compound	symmetry	method	result
BaC₂N₂S₂	C2/c	ML-r²SCAN+rVV10	effective mass of a hole (m*h) 4 m₀
CuGe₃Y	P2/m	ML-r2SCAN	G 51 GPa